Estimates, from a fitted model

For each compound: ML-estimated band gap [eV]; ML-estimated rigidity modulus [GPa]
Li2Cd3Ti3.2Ir0.8O12 2.68 48.3
CoC2S2As0.3N1.7 2.79 11.6
SrCdGeTe4 1.09 13.6
In0.16Ga0.7As0.84P0.3 1.32 38.4
Ge0.2Te0.1Bi0.8Se0.9 0.41 20.4
Ba0.1Eu1.9CuSe3 1.45 25.8
Cu1.5Ni0.5SbH4CS3N 1.62 12.0
Ba2FeAg2(SeO)2 1.33 31.2
BaHg2P2 0.84 23.5
Mn1.84Cu0.16V2O7 (P-1) 1.79 32.5
ScI3 2.76 9.2
Ba2Cu0.03Si3Ag0.97 0.17 31.7
RuBr2O 1.01 17.8
Cs0.75K0.25YbZnS3 2.63 18.3
CsMg0.19W1.81O6 3.42 39.3
KInO2 3.81 53
Cs3Sn2I9 1.44 5.7
SrBi2O4 3.06 19.4
Ca7Ge4.85Al0.15S15 2.94 22.2
ZnSn0.8Ge0.2As2 0.73 34.6
Cd0.9SbZn0.1AsSn 0.16 20.7
Ba0.95Be0.05YTlS3 2.52 24.5
Fe0.08Ni0.92O 3.70 87
Ba0.75Zn2.25As2 0.46 32.0
Ba1.5Sr0.5GdInSe5 (Cmc21) 2.26 22.3
Sn0.15ZnCu2Ge0.85S4 2.01 33.8
MgLu2Te0.05Se3.95 2.50 21.6
AgAl0.91Ga0.09Te2 2.11 17.0
LiCeS3 2.01 25.2
CsSrSiO3F 6.73 30.0
Li0.5Si0.98Ge0.02Pb1.75S4 2.23 17.5
CeY3O6 3.31 61